Surrogate-model predictions

[ML-estimated HSE06] zinc-blende ZnSe (F4̄3m), Lu–In complex (LuZn–InZn): binding energy for neutral defects (energy released on pairing) = -0.22 eV
[surrogate HSE06] zinc-blende AlAs (F-43m), Be on Al's site next to Mo on Al's site: binding energy for (Be(Al)–Mo(Al))⁰ from Be(Al)⁻¹ + Mo(Al)⁺¹ (energy released on pairing) = 0.43 eV
[estimated HSE06] diamond (C), Na–Ti complex (Naᵢ–Ti(C)): binding energy for EF at midgap (energy released on pairing) = 0.56 eV
[ML-estimated HSE06] HfZrO₄ (Pc), Ga–F complex (GaZr–FO), ordered mixed crystal: binding energy for Fermi level at the host's own trapped hole's level (energy released on pairing) = 0.05 eV